Estimated by a model fitted to DFT

diamond cubic Si (#227), F_i–Na_i center by ML-predicted HSE06 hybrid DFT → binding energy (positive if they attract) (F_i(+1) + Na_i(+1) → F_i–Na_i(+2)) -0.15 eV
zinc-blende GaAs (F-43m), C on As's site next to Nb on Ga's site by surrogate HSE06 hybrid DFT → binding energy (positive if they attract) (between neutral defects) 1.1 eV
monoclinic HfO2 (P21/c), C on O's site next to I on O's site by ML-predicted HSE06 hybrid DFT → binding energy (positive if they attract) (C_O(+2) + I_O(+1) → C_O–I_O(+3)) 1.06 eV
low quartz (SiO2), Li_Si–Mg_Si center by surrogate HSE06 hybrid DFT → binding energy (positive if they attract) (Li_Si(-3) + Mg_Si(-2) → Li_Si–Mg_Si(-5)) -3.21 eV
4H-SiC (P63mc), Se on C's site next to a vacancy of C by surrogate HSE06 hybrid DFT → binding energy (positive if they attract) (Se_C(+2) + v_C(+1) → Se_C–v_C(+3)) 0.04 eV
bixbyite In2O3, Zr_In–Cr_i center by surrogate HSE06 hybrid DFT → binding energy (positive if they attract) (between neutral defects) 0.13 eV
monoclinic ZrO2, La_Zr–v_Zr center by ML-estimated HSE06 hybrid DFT → binding energy (positive if they attract) (La_Zr(-1) + v_Zr(0) → La_Zr–v_Zr(-1)) 0.88 eV
α-SnO (#129), Al_Sn–C_i center by estimated HSE06 hybrid DFT → binding energy (positive if they attract) (Fermi level at the valence band's top) 0.82 eV
molybdenite (MoS2) (#194), Mg_Mo–P_S center by ML-estimated HSE06 hybrid DFT → binding energy (positive if they attract) (Mg_Mo(0) + P_S(-1) → Mg_Mo–P_S(-1)) 1.07 eV
wurtzite AlN, Si_Al–W_Al center by ML-HSE06 hybrid DFT → binding energy (positive if they attract) (Si_Al(+1) + W_Al(-2) + e⁻ → Si_Al–W_Al(-2)) 1.36 eV
monoclinic Ga2O3, Ga_i–Ga_i center by estimated HSE06 hybrid DFT → binding energy (positive if they attract) (between neutral defects) 0.69 eV
α-Al2O3 (R-3c), Ca on Al's site next to Ta on Al's site by ML-HSE06 hybrid DFT → binding energy (positive if they attract) (Fermi level at mid-gap) 1.15 eV
rock-salt MgO, Zr_Mg–Cu_i center by estimated HSE06 hybrid DFT → binding energy (positive if they attract) (between neutral defects) 1.25 eV
zinc-blende SiGe (F-43m), Sb on Si's site next to interstitial H, an ordered alloy by ML-predicted HSE06 hybrid DFT → binding energy (positive if they attract) (Sb_Si(+1) + H_i(+1) → Sb_Si–H_i(+2)) -0.32 eV
beta-Si3N4 (#176), Al_Si–La_Si center by ML-predicted HSE06 hybrid DFT → binding energy (positive if they attract) (Al_Si(-1) + La_Si(0) → Al_Si–La_Si(-1)) 0.25 eV
wurtzite GaN (#186), I_N–Li_i center by ML-HSE06 hybrid DFT → binding energy (positive if they attract) (between neutral defects) 0.33 eV
zinc-blende InP (F-43m), Zn on In's site next to interstitial Mn by estimated HSE06 hybrid DFT → binding energy (positive if they attract) (between neutral defects) 1.64 eV
ordered Hf0.5Zr0.5O2 (#7), Ta_Hf–Ta_Hf center, an ordered alloy by estimated HSE06 hybrid DFT → binding energy (positive if they attract) (Ta_Hf(-3) + Ta_Hf(-1) → Ta_Hf–Ta_Hf(-4)) 0.14 eV
wurtzite ZnO, Ca_Zn–Nb_Zn center by estimated HSE06 hybrid DFT → binding energy (positive if they attract) (between neutral defects) 0.09 eV
HfSiO4 (#141), Ti_Hf–Ni_i center by estimated HSE06 hybrid DFT → binding energy (positive if they attract) (Ti_Hf(0) + Ni_i(+3) → Ti_Hf–Ni_i(+3)) 0.49 eV
InGaZnO4 (P2/m), Ca on In's site next to a vacancy of In, an ordered alloy by estimated HSE06 hybrid DFT → binding energy (positive if they attract) (between neutral defects) 1.07 eV
rhombohedral LaAlO3 (#167), Be_La–F_O center by ML-estimated HSE06 hybrid DFT → binding energy (positive if they attract) (between neutral defects) 5.14 eV
alpha-quartz GeO2, Mo_Ge–Ti_Ge center by ML-HSE06 hybrid DFT → binding energy (positive if they attract) (Mo_Ge(0) + Ti_Ge(0) → Mo_Ge–Ti_Ge(0)) 0.15 eV
h-BN (#194), Al_B–Sc_B center by ML-predicted HSE06 hybrid DFT → binding energy (positive if they attract) (Fermi level at the conduction band's bottom) 0.55 eV
2H-WSe2 (P63/mmc), Nb on W's site next to Zn on W's site by surrogate HSE06 hybrid DFT → binding energy (positive if they attract) (Nb_W(-1) + Zn_W(-2) → Nb_W–Zn_W(-3)) -0.88 eV
Cu2O (#224), Sn_Cu–v_O center by ML-estimated HSE06 hybrid DFT → binding energy (positive if they attract) (Sn_Cu(+1) + v_O(0) → Sn_Cu–v_O(+1)) 0.5 eV
anatase (TiO2), K_i–N_i center by surrogate HSE06 hybrid DFT → binding energy (positive if they attract) (K_i(+1) + N_i(+2) → K_i–N_i(+3)) -0.09 eV
zinc-blende CdTe (#216), Ga_Te–Mg_Cd center by ML-predicted HSE06 hybrid DFT → binding energy (positive if they attract) (Ga_Te(+1) + Mg_Cd(0) → Ga_Te–Mg_Cd(+1)) 0.23 eV
hexagonal La2O3, In_La–Zn_La center by ML-HSE06 hybrid DFT → binding energy (positive if they attract) (Fermi level at the conduction band's bottom) -0.32 eV
diamond-cubic Ge (#227), Be_Ge–Sb_Ge center by surrogate HSE06 hybrid DFT → binding energy (positive if they attract) (between neutral defects) 1.51 eV
cassiterite (SnO2), Ca_Sn–K_i center by ML-HSE06 hybrid DFT → binding energy (positive if they attract) (Fermi level at the conduction band's bottom) 1.2 eV
C (Fd-3m), Mg on C's site next to interstitial F by ML-HSE06 hybrid DFT → binding energy (positive if they attract) (Mg_C(+1) + F_i(-1) + h⁺ → Mg_C–F_i(+1)) 3.48 eV